Neural-network predictions for known or invented materials (not simulated directly)

With ML-r²SCAN with HSE06 band edges, we obtain for PtBi2 on AlN(10-10) (remark: this method failed a lab check) an electron injection barrier of 3.02 eV.